Estimates from a network trained on simulations (not first-principles results):

Cs2Be2O3 [R-3m] | ML-r2SCAN meta-GGA | electronic dielectric permittivity εel (r2SCAN meta-GGA) 2.9
Ag1 Al1 Te4 Zn2 [I-42m, No. 121] | ML-r2SCAN meta-GGA | ε∞ 7.8
Ag1 At4 Ga1 [I-4, No. 82] | ML-HSE06 hybrid DFT | ε∞ 5.3
Rb2Na3NpNi2F14 [Pm-3m] | ML-HSE06 hybrid DFT | ε∞ 2.1
SrTi2O5 [C2] | ML-r2SCAN meta-GGA | ε∞ 4.9
C6 K5 N6 Tc1 [Pnma, No. 62] | ML-r2SCAN meta-GGA | electronic dielectric permittivity εel (r2SCAN meta-GGA) 2.7
Be4 Cd1 Mg1 Te8 Zn2 [P-4, No. 81] | ML-HSE06 hybrid DFT | ε∞ 6.8
Sr2CrTaO6 [P21/c] | ML-r²SCAN+U and HSE06 | ε∞ 4.4
Ca1 O3 Ti1 [Pnma, No. 62] | ML-r²SCANh | ε∞ 5.2
Ag2 Hg1 S2 Sn1 Te2 [C2, No. 5] | ML-r2SCAN meta-GGA | electronic dielectric permittivity εel (r2SCAN meta-GGA) 11
Hg1 Mo4 S8 [I-4, No. 82] | ML-r²SCANh | ε∞ 10
Ca3 P28 Zn3 [Pca2₁, No. 29] | ML-r2SCAN meta-GGA | ε∞ 9
Ba2InUS6 [Pmn21] | ML-HSE06 hybrid DFT | ε∞ 6.0
Be7SnN6 [C222] | ML-r2SCAN meta-GGA | electronic dielectric permittivity εel (r2SCAN meta-GGA) 4.9
RbInNClO8 [P3m1] | ML-HSE06 hybrid DFT | ε∞ 2.3
C2 K2 Pd1 [Pcca, No. 54] | ML-HSE06 hybrid DFT | ε∞ 4.4
SrSn5Te6 [C2/m] | ML-HSE06 hybrid DFT | ε∞ 25
S1 Se1 W1 [R-3m, No. 166] | ML-r2SCAN meta-GGA | electronic dielectric permittivity εel (r2SCAN meta-GGA) 11
F4 Ge1 Rb2 [Cmcm, No. 63] | ML-HSE06 hybrid DFT | ε∞ 2.3
CaYCuO3 [P21/m] | ML-PBEsol+U | ε∞ 4.3
Li2MnF4 [Pmmn] | ML-HSE06 hybrid DFT | ε∞ 2.1
F15 Ge3 O24 P1 Sn26 [R3, No. 146] | ML-HSE06 hybrid DFT | ε∞ 4.1
As2 O1 S2 [P-1, No. 2] | ML-HSE06 hybrid DFT | ε∞ 6.1
Ca1 F8 In2 [C2/m, No. 12] | ML-HSE06 hybrid DFT | ε∞ 2.2